Predictions of a model fitted to DFT for possibly hypothetical materials (not calculations).

Compound	Space group	Functional	Result
Li3YIn4	I-4m2	ML-r²SCAN+rVV10	ħω_p 3.7 eV
Ta4GeO2N	P-6m2	ML-r2SCAN	ħω_p 4.6 eV
ZrAl₂	Cmmm, No. 65	ML-r2SCAN	ħω_p 3.8 eV
ZrRh6Ga5	Cmmm	ML-r2SCAN	ħω_p 3.9 eV
Sr2Pd3As2	P21/c	ML-r²SCAN+rVV10	ħω_p 2.2 eV
Ti2Mg	Cmcm	ML-r2SCAN	ħω_p 2.3 eV
SePdAl₁₁	C2/m, No. 12	ML-r2SCAN	ħω_p 6.5 eV
Al₃GeB₈W₈	P4/mmm, No. 123	ML-r2SCAN	ħω_p 3.9 eV
VMnFe₁₄	Cmmm, No. 65	ML-r2SCAN	ħω_p 4.4 eV
ordered Hf₄.₅ZrTi₁.₅Sc₃Zn₁₂Ge₈	P1, No. 1	ML-r2SCAN	ħω_p 2.1 eV
Zr3Cu2	P4/mmm	ML-r2SCAN	ħω_p 3.6 eV
BaAu₂AsS₄	I222, No. 23	ML-r2SCAN	ħω_p 1.5 eV
WMnPt14	P4/mmm	ML-r2SCAN	ħω_p 4.3 eV
Sc₂Pt	P6₃/mmc, No. 194	ML-r2SCAN	ħω_p 2.6 eV
Hf₂NiAu₃	P4mm, No. 99	ML-r2SCAN	ħω_p 3.4 eV
Mg₆MnAg₂	P3̄m1, No. 164	ML-r2SCAN	ħω_p 5.2 eV
CaTaBi₄Pd₈	I4/mmm, No. 139	ML-r²SCAN, from the Fermi surface	mean intraband plasma frequency 3.7 eV
SrCuV₄	Cmcm, No. 63	ML-r2SCAN	ħω_p 2.2 eV
Sc11Al9Ni2Pt2	Pm	ML-r2SCAN	ħω_p 2.3 eV
Y₃Mg₄	I4/mmm, No. 139	ML-r2SCAN	ħω_p 3.3 eV
SrMg₆SnPd₂₄	Imm2, No. 44	ML-r2SCAN	ħω_p 3.4 eV
PdTa₄Te₄	Pbam, No. 55	ML-r2SCAN	ħω_p 1.6 eV
La₃Se₂Al₂	I23, No. 197	ML-r2SCAN	ħω_p 1.8 eV
Ca9Lu3As16	Cmmm	ML-r2SCAN	ħω_p 3.3 eV
Fe₃GaAl₂	P4/mmm, No. 123	ML-r2SCAN	ħω_p 3.0 eV
ordered La₆Mg₀.₅Zn₀.₅Te₃SeS	C2/m, No. 12	ML-r²SCAN+rVV10	ħω_p 2.2 eV
Na₂Ga	I4/mcm, No. 140	ML-r2SCAN	ħω_p 4.2 eV
Ca₃Ni	Pnma, No. 62	ML-r2SCAN	ħω_p 2.3 eV
Zr₂Sc₆Zn₇Sn₆	P2₁, No. 4	ML-r2SCAN	ħω_p 2.3 eV
SrSb4Pd6Rh	P-6m2	ML-r2SCAN	ħω_p 3.7 eV
Sc3N	R-3c	ML-r2SCAN	ħω_p 2.0 eV
TaPdTe₅	Cmcm, No. 63	ML-r²SCAN+rVV10	ħω_p 3.2 eV